Values estimated by a neural network for real and hypothetical materials (not calculations).

Formula & Symmetry & Theory & (k_t²)_max [%] \\
\hline
FeBeSi$_{2}$As$_{4}$ & I$\bar{4}$ & ML-r2SCAN & 0.1 \\
AgCd2GaS4 & I-42m & ML-r2SCAN & 1.6 \\
Mg$_{2}$Zn$_{14}$SeS$_{7}$O$_{8}$ & I$\bar{4}$2d & ML-r2SCAN & 1.0 \\
YCoGe & F$\bar{4}$3m & ML-r2SCAN & 1.6 \\